These notes report only estimates from a machine-learned model of what the named methods would give, not calculations or measurements. Some random noise has been added.

The estimated HSE06 functional places the pair stabilization energy (energy saved by combining two neutral defects into a neutral complex) for a vacant Ga site in In0.5Ga0.5As, with In and Ga in alternate (001) planes (the real alloy is mostly random) after capturing an extra O atom between lattice sites at about 1.3 eV.
The defect binding energy (pair and separate parts all uncharged, positive means bound) that estimated HSE06 assigns to the O monovacancy directly beside substitutional Co on the Ga site in β-Ga2O3 is -0.02 eV.
Estimated HSE06 pair binding energy (neutral charge states, negative if unbound) for one Sb atom in place of a host N atom directly beside substitutional Te on the O site in orthorhombic Si2N2O: 0.21 eV.
For the nearest-neighbour configuration of Ti at a site normally held by Si and an interstitial Li atom in Si3N4 (remark: all defects neutral), the binding energy at the estimated HSE06 level of theory is 1.25 eV.
The estimated HSE06 data give the binding energy (energy released when two neutral defects form a neutral pair) for monolayer MoSe2 with Sn at a site normally held by Mo sitting right next to the V_Se defect as 2.1 eV.
Estimated binding energy (cost of moving the two defects far apart, all species neutral) for substitutional H on the O site immediately neighbouring the H_O substitutional defect in wurtzite ZnO (estimated HSE06): 0.0 eV.
Based on estimated HSE06, the neutral-state binding energy for a defect pair in bulk 2H-WSe2 with an extra Pd atom between lattice sites next to a single W interstitial is estimated at about 0.1 eV.
The estimated HSE06 data give the association energy (energy released on pairing, with all species neutral) for a pair of adjacent defects in zinc-blende GaAs comprising the Mn_i defect and S at an interstitial site as 2.0 eV.
The estimated HSE06 result for the neutral-pair binding energy (positive when the pair is more stable than its separate neutral parts) of S at a site normally held by C in the first coordination shell of a single As atom replacing C in 3C-SiC is 0.4 eV.
Property: pair dissociation energy (energy needed to split the neutral pair into isolated neutral defects); system: a single Na interstitial immediately neighbouring Sn occupying one Si site in β-Si3N4; estimated HSE06 value: 0.9 eV.
The estimated HSE06 pairwise binding energy for monoclinic ZrO2 with the Zr monovacancy sitting right next to Cl substituting for O (remark: all defects neutral) is about 6.3 eV.
For reference, the estimated HSE06 defect binding energy (pair and separate parts all uncharged, positive means bound) for one Al atom in an interstitial position directly beside one Au atom in an interstitial position in anatase TiO2 is 1.5 eV.
In estimated HSE06, the pair dissociation energy (energy needed to split the neutral pair into isolated neutral defects) associated with Cr at an interstitial site next to the S_P substitutional defect in InP is 0.3 eV.
